Machine-learning estimates for real and hypothetical materials (not first-principles results)

Within ML-r2SCAN meta-GGA, a neutral Zr vacancy in ZrAu4Ag (space group F-43m) (Zr-rich growth conditions) is found to have a formation energy of 1.74 eV. NiAlHf metallic glass (atomic ratio Ni:Al:Hf = 55:37:8) was studied in ML-r2SCAN meta-GGA (remark: a learned potential made the glass; the modulus is about 15% above a fully relaxed glass's), where its Young's modulus equals 130 GPa.